Estimates for ideal, clean interfaces

Crystal & Method & Work per unit area to separate the interface into two free surfaces [J/m^2] \\
\hline
CaAg (001)/LaMg (100) stack & ML-predicted r2SCAN+rVV10 & 1.32 \\
nickel subsulfide (10-11)/zirconium ditelluride (0001) stack & ML-predicted r2SCAN+rVV10 & 0.53 \\
P6/mmm LaGa2(10-12) on Pmmn TaNi3(010) & ML-predicted r2SCAN+rVV10 & 3.74 \\
Im-3m Ta(110) on P4/mbm V3B2(100) & ML-predicted r2SCAN+rVV10 & 5.69 \\